- O<sub>18</sub>H<sub>12</sub>LiTe<sub>12</sub>: ML-estimated Poisson's ratio ~ 0.27